Estimates for ideal, clean interfaces

formula & functional & remark & work of separation [J/m²] \\
\hline
CuCrO$_2$(11$\bar{2}$0) with an YCu$_5$(11$\bar{2}$1) overlayer & surrogate r2SCAN+rVV10 & this method failed a lab check: work of separation & 2.22 \\
CaTi$_2$O$_4$(001) with an Er(0001) overlayer & surrogate r2SCAN+rVV10 & - & 2.55 \\
Zr$_2$Ni(211) with a V$_5$Si$_3$(100) overlayer & surrogate r2SCAN+rVV10 & - & 4.19 \\
RhSi(100) with a tetragonal MoO$_2$(100) overlayer & surrogate r2SCAN+rVV10 & - & 1.38 \\
CeO$_2$(111)/Zn(0001) interface & surrogate r2SCAN+rVV10 & this method failed a lab check: a work of adhesion's change between two substrates & 1.07 \\
Pmmn Cu3Ge(100) on P63/mmc La(0001) & surrogate r2SCAN+rVV10 & - & 2.49 \\
PdCu$_3$(100) with a TiSi$_2$(021) (Cmcm) overlayer & surrogate r2SCAN+rVV10 & - & 3.42 \\
Pnma GdScO3(100) on P-43m Cu3TaSe4(110) & surrogate r2SCAN+rVV10 & - & 0.92 \\
Sn(100) with a MnPd(001) overlayer & surrogate r2SCAN+rVV10 & - & 2.7 \\
Fm-3m HgPo(110) on R-3c LaCuO3(11-20) & surrogate r2SCAN+rVV10 & - & 1.3 \\
Ca$_2$PI(0001) with a NbSi$_2$(0001) overlayer & surrogate r2SCAN+rVV10 & this method failed a lab check: work of separation & 0.48 \\
YPd$_3$(110) with a NbP(001) overlayer & surrogate r2SCAN+rVV10 & - & 3.86 \\
ZnPdF$_6$(0001) with a TeO$_3$(0001) overlayer & surrogate r2SCAN+rVV10 & - & 1.6 \\
BaZrO$_3$(110) with a BaMoO$_3$(110) overlayer & surrogate r2SCAN+rVV10 & this method failed a lab check: work of separation & 3.1 \\
BaSrTi$_2$O$_6$(100) [perovskite (110)] with a ZnF$_2$(100) overlayer & surrogate r2SCAN+rVV10 & - & 1.68 \\
P63/mmc NiAs(10-10) on Fm-3m KBr(100) & surrogate r2SCAN+rVV10 & this method failed a lab check: work of separation & 0.24 \\
Cd(10$\bar{1}$1) with a WC(10$\bar{1}$0) overlayer & surrogate r2SCAN+rVV10 & - & 1.84 \\
Pm-3m Ti3AlC(111) on Fm-3m HfB12(111) & surrogate r2SCAN+rVV10 & - & 7.31 \\
Fe(110) on Sb2O3(100) (valentinite structure) & surrogate r2SCAN+rVV10 & this method failed a lab check: a work of adhesion's change between two substrates & 0.98 \\
Pbcn W2C(010) on P63/mmc AgCoO2(0001) & surrogate r2SCAN+rVV10 & this method failed a lab check: work of separation & 2.61 \\
P63/mcm Zr5Si3(10-10) on Fm-3m BaO(100) & surrogate r2SCAN+rVV10 & this method failed a lab check: work of separation & 1.69 \\
K$_2$Te(110) with a BiFeO$_3$(11$\bar{2}$0) overlayer & surrogate r2SCAN+rVV10 & - & 1.06 \\
Zr-terminated SrZrO$_3$(101)/Al(111) interface & surrogate r2SCAN+rVV10 & this method failed a lab check: a work of adhesion's change between two substrates & 1.23 \\
TiNiSn(110) with a CrB$_4$(100) overlayer & surrogate r2SCAN+rVV10 & this method failed a lab check: work of separation & 4.16 \\
RuAl$_2$(111) with a NbTe$_4$(100) overlayer & surrogate r2SCAN+rVV10 & this method failed a lab check: work of separation & 1.18 \\
Fm-3m TiC(100) on Imma BaAg2(112) & surrogate r2SCAN+rVV10 & - & 1.45 \\
SrO(110)/Cr(110) interface & surrogate r2SCAN+rVV10 & this method failed a lab check: a work of adhesion's change between two substrates & 1.8 \\
CaGeN$_2$(001) with a SnSb$_2$Te$_4$(0001) overlayer & surrogate r2SCAN+rVV10 & - & 0.61 \\
CaCN$_2$(01$\bar{1}$2) with an YAg(110) overlayer & surrogate r2SCAN+rVV10 & this method failed a lab check: work of separation & 0.91 \\
Pnma YAlO3(110) on F-43m ZnS(110) & surrogate r2SCAN+rVV10 & - & 0.84 \\
Cmmm Ta5B6(010) on Pnma GeS(100) & surrogate r2SCAN+rVV10 & this method failed a lab check: work of separation & 1.23 \\
La$_2$Zr$_2$O$_7$(110) with a CdF$_2$(110) overlayer & surrogate r2SCAN+rVV10 & - & 1.27 \\